Surrogate-model predictions for real and hypothetical materials (not first-principles results)

ML-HSE06 hybrid DFT run on wurtz-stannite Cu2ZnSiS4 finished: ion-clamped dielectric constant = 5.9
ML-r2SCAN meta-GGA run on HfTiIn2O7 [P-42m] finished: ion-clamped dielectric constant = 4.9
ML-r2SCAN+U and HSE06 run on Cs3CoF6 [C2/m] finished: ion-clamped dielectric constant = 2.3
ML-r2SCAN meta-GGA run on BaCaZnF6 [Imma] finished: ion-clamped dielectric constant = 2.3
ML-r2SCAN meta-GGA run on LiPbGaF6 [P-1] finished: ion-clamped dielectric constant = 2.6
ML-HSE06 hybrid DFT run on SrMgBi2F14 [Imma] finished: ion-clamped dielectric constant = 2.1
ML-HSE06 hybrid DFT run on Ba2Ag2TeS2 [P-1] finished: ion-clamped dielectric constant = 6.1
ML-HSE06 hybrid DFT run on LaYLuBiO6 [R-3] finished: ion-clamped dielectric constant = 4.5
ML-PBE0 run on SrAcGaTiO6 [P21/m] finished: ion-clamped dielectric constant = 4.5
ML-r2SCAN meta-GGA run on Sr2Ga2GeO7 [P21] finished: ion-clamped dielectric constant = 3.1
ML-r2SCAN meta-GGA run on BaAu2SiS4 [P422] finished: ion-clamped dielectric constant = 5.9
ML-r2SCAN meta-GGA run on HgBe6O7 [P63] finished: electronic contribution to the dielectric constant from r2SCAN = 3.8
ML-HSE06 hybrid DFT run on Cs2PdH6 [Fm-3m] finished: ion-clamped dielectric constant = 2.7
ML-r2SCAN and r2SCAN+rVV10 run on BaAg2HfSe4 [I222] finished: ion-clamped dielectric constant = 6.9
ML-r2SCAN and r2SCAN+rVV10 run on Li3SbSe4 [I-42m] finished: ion-clamped dielectric constant = 5.0
ML-HSE06 hybrid DFT run on Na2SrGeS4 [Fmm2] finished: ion-clamped dielectric constant = 4.1
ML-r2SCAN meta-GGA run on Ba2ScUS6 [P21/c] finished: electronic contribution to the dielectric constant from r2SCAN = 6.6
ML-r2SCAN and r2SCAN+rVV10 run on ordered TaTl3Se2.4S1.6 [I-43m] finished: ion-clamped dielectric constant = 7.0
ML-HSE06 hybrid DFT run on SrMg5Si5O16 [C2/m] finished: ion-clamped dielectric constant = 2.7
ML-r2SCAN meta-GGA run on Ge(SeO3)2 [P21/c] finished: electronic contribution to the dielectric constant from r2SCAN = 3.4
ML-r2SCAN meta-GGA run on Na2HgSiO4 [I-4] finished: ion-clamped dielectric constant = 3.2
ML-HSE06 hybrid DFT run on CsMoReO7 [Cmc21] finished: ion-clamped dielectric constant = 3.3
ML-r2SCAN meta-GGA run on SrPd(IO3)4 [P1] finished: ion-clamped dielectric constant = 4.0
ML-PBEsol+U run on SrTaCuPO7 [Cm] finished: ion-clamped dielectric constant = 4.0